To the reader: each result here is what a machine-learned model estimates the named functional would give, not a calculation or measurement. Some random noise has been added.

The ML-estimated HSE06 pair dissociation energy (energy needed to split the neutral pair into isolated neutral defects) for Te at a site normally held by S as a nearest neighbour of Ni occupying one W site in monolayer WS2 is about 1.15 eV.
For reference, the ML-estimated HSE06 pairing energy (isolated neutral defects minus neutral pair, positive if bound) for substitutional Ru on the Si site immediately neighbouring Co at an interstitial site in ZrSiO4 is 4.87 eV.
The table lists the ML-estimated HSE06 overall cluster binding energy (all species neutral, positive when more stable than the fully separated parts) for a vacancy decorated with two Se and one In on adjacent substitutional sites in silicon as 7.38 eV.
In this work, the binding energy of the added interstitial for the vacancy-dopant cluster In4V in Si with one Cu atom in an interstitial position attached (remark: all defects neutral) at the ML-estimated HSE06 level is 1.5 eV.
Modelling one Si atom in place of a host S atom and Mg at a site normally held by W on neighbouring sites in monolayer WS2 (remark: all defects neutral) with ML-estimated HSE06, one finds that the pair binding energy is 1.20 eV.
ML-estimated r2SCAN+rVV10 predicts the work of separation (relaxed separated slabs minus the joined interface, per unit area, with the impurity on its preferred side) for Rh(111) bonded to Hf-ended SrHfO3(101) (orthorhombic perovskite structure) with 9.0 atoms of Zr per square nanometre in between (remark: this method failed a lab check: a work of adhesion's change between two substrates) to be 2.1 J/m².
For a single Au interstitial sitting between the amorphous Sc0.8Y0.2O1.5 film and the Si(001) surface (remark: an idealized interface; a learned potential made the glass), the segregation energy per atom (most stable interface position minus a position inside the semiconductor) at the ML-estimated r2SCAN level of theory is -1.31 eV.
Within the ML-estimated HSE06 approximation, the neutral complex binding energy for the first-neighbour pair formed by the N interstitial and an extra Li atom between lattice sites in θ-Al2O3 takes the value 4.04 eV.
The ML-estimated r2SCAN number for the segregation energy per atom (most stable interface position minus a position inside the semiconductor) of the F_i defect at the boundary between Si(111) and a film of LaSe (relaxed from COD 1539378) (remark: an idealized interface) is -3.36 eV.
The interfacial work of separation that ML-estimated r2SCAN assigns to Pt(111) on VN(001) (rock salt structure) with 4.3 atoms of N per square nanometre between them (remark: not checked against measurements) is 1.3 J/m2.
Turning to the Sn_Ge substitutional defect at the Ge(001) face beneath a layer of CaGe (CrB type) (remark: an idealized interface), the ML-estimated r2SCAN solute segregation energy (energy with the dopant at its preferred interface site less that with it in the semiconductor) amounts to about -0.5 eV.
Note that the ML-estimated r2SCAN segregation energy per atom (most stable interface position minus a position inside the semiconductor) for the Ga-on-Si substitution where Ta2Si (CuAl2 type) meets Si(001) (remark: an idealized interface) is about -0.9 eV.
The predicted stepwise interstitial binding energy for the S_i defect bound to a dopant-vacancy complex of composition C4V in Ge (remark: all defects neutral), using ML-estimated HSE06, is about 3.24 eV.
The ML-estimated r2SCAN number for the dopant segregation energy (best interface site relative to the semiconductor interior, negative if the interface is preferred) of the Au_i defect at the interface of LaGa2 on Si(110) (remark: an idealized interface) is -2.9 eV.
